AmRa2NaO6 [Fm-3m, cubic]
functional: ML-HSE06
predicted bandgap energy: 3.24 eV

C18H13BrO2S [P21]
functional: ML-HSE06
predicted bandgap energy: 3.55 eV

LiNa4F5 [Immm, orthorhombic]
functional: ML-HSE06
predicted bandgap energy: 8.88 eV

Ge2O(AsO3)2 [Cm]
functional: ML-HSE06
predicted bandgap energy: 4.97 eV

Hg4Cd5Se4S5 [C222]
functional: ML-G0W0 with spin-orbit coupling
predicted bandgap energy: 0.98 eV

Cd3PaLiBa4Te9 [C2/c, monoclinic]
functional: ML-HSE06
predicted bandgap energy: 1.30 eV

Th2N2S [P6/m]
functional: ML-HSE06
predicted bandgap energy: 2.66 eV

Ag2Fe24AlZr9 [I4/mmm, tetragonal]
functional: ML-HSE06
predicted bandgap energy: 0.00 eV

SnGaCrBaO6 [R3, rhombohedral]
functional: ML-HSE06
predicted bandgap energy: 3.69 eV

HfZn4Se6 [P2/m, monoclinic]
functional: ML-HSE06
predicted bandgap energy: 1.37 eV

PdMgBi2O6 [P21/c, monoclinic]
functional: ML-HSE06
predicted bandgap energy: 2.17 eV

Rb3TiO3NH2 [P21/c, monoclinic]
functional: ML-HSE06
predicted bandgap energy: 5.03 eV

K3TaSe2S2 [Fmm2]
functional: ML-HSE06
predicted bandgap energy: 3.11 eV

RbY26Ga6Te20 [P4/nmm]
functional: ML-HSE06
predicted bandgap energy: 0.00 eV

Ca2Ti2Sb2WO14 [P-4, tetragonal]
functional: ML-HSE06
predicted bandgap energy: 3.92 eV

WNOF5 [Cm, monoclinic]
functional: ML-HSE06+D3
predicted bandgap energy: 4.53 eV

SnIn3Pt2Mg2V4Ag3 [Cm, monoclinic]
functional: ML-HSE06 with spin-orbit coupling
predicted bandgap energy: 0.19 eV

CaCs2S2O6 [R-3m, rhombohedral]
functional: ML-HSE06
predicted bandgap energy: 6.45 eV

Ta2CaLiO4F [P-6c2, hexagonal]
functional: ML-HSE06
predicted bandgap energy: 2.53 eV

Be3Ga4Ge6N14 [P3]
functional: ML-HSEsol
predicted bandgap energy: 3.97 eV

Ti3NbO6 [R3]
functional: ML-HSE06
predicted bandgap energy: 0.97 eV

Al12Ga2Sn5Sb6Se3S5 [P1]
functional: ML-HSE06
predicted bandgap energy: 1.21 eV

SnZn2CsP3 [P-1, triclinic]
functional: ML-HSE06
predicted bandgap energy: 1.08 eV

VAuSe3 [Pnma, orthorhombic]
functional: ML-HSE06
predicted bandgap energy: 0.28 eV